Estimates, from a fitted model

For each compound: ML-estimated bulk modulus [GPa]; ML-estimated formation enthalpy [eV per atom]
Y5Ti3N8 = 195 -1.9
Co3Ge = 192 -0.13
Pt0.15Pd0.85RhO2 = 200 -0.75
Nb2Te [No. 129] = 83 -0.34
Pt2Mo3N = 376 -0.36
BaCd(CO3)2 [No. 148] = 70 -2.0
YbCdPd2 = 106 -0.70
YOs4Sb12 = 110 -0.23
Nb0.6Hf2.4Sn0.9 [No. 223] = 120 -0.41
NiVZnAs2O9 = 87 -1.7
La2NbTaO8 = 129 -3.5
YN4 = 80 -0.30
Ca0.19Na0.81Fe2As2 = 54 -0.38
Mn3.4Ge0.6 = 100 -0.11
BiCo = 107 0.10
EuZr = 32.4 -0.04